Learned estimates of DFT results for materials that may not exist (not calculations):

We ran ML-DFT (r2SCAN) on Li4MgN2 (Pmm2) (remark: without LO-TO splitting) and found that its highest zone-center phonon is 703 cm-1.